Predictions of a model fitted to DFT for materials that may not exist (not first-principles results)

We ran ML-r2SCAN on Gd2Zn(SeO4)2(PoO3)2 in I-4m2, No. 119 and found that its effective mass of a hole (m*h) is 4 m₀.